compound & symmetry & theory & VB spin-splitting coefficient α [eV Å] \\
\hline
Rb2BaCd2S4 & C2/m & ML-r2SCAN + SOC & 0.0000 \\
C5H16ClN2O4PMg & P-1 & ML-r2SCAN + SOC & 0.0000 \\
KPSn & P4/nmm, tetragonal & ML-r2SCAN + SOC & 0.0000 \\
As₃Ca₃Ga & Cmce, orthorhombic & ML-r2SCAN + SOC & 0.0000 \\
Br₃EuRb & Pnma, orthorhombic & ML-r2SCAN + SOC & 0.0000 \\
ordered Ga₀.₅In₁.₅O₃ & P1̄, triclinic & ML-r2SCAN + SOC & 0.0000 \\
CuC₄SbH₃I & Cm, monoclinic & ML-r2SCAN + SOC & 0.2156 \\
BaCdTe2 & Cmcm & ML-r2SCAN + SOC & 0.0000 \\
KBr & Pm-3m & ML-r2SCAN + SOC & 0.0000 \\
FIrO & R3m, rhombohedral & ML-r2SCAN + SOC & 0.5336 \\
CeF₈Na₂Sr & I4̄m2, tetragonal & ML-r2SCAN + SOC & 0.0587 \\
LiInBr3 & P21/m & ML-r2SCAN + SOC & 0.0000 \\
C12H12BrIO2 & P-1 & ML-r2SCAN + SOC & 0.0000 \\
C10H9BrClNO2 & P21 & ML-r2SCAN + SOC & 0.0809 \\
C9H9N3O4 & P-1 & ML-r2SCAN + SOC & 0.0000 \\
AsK₂LiO₄ & P2₁/m, monoclinic & ML-r2SCAN + SOC & 0.0000 \\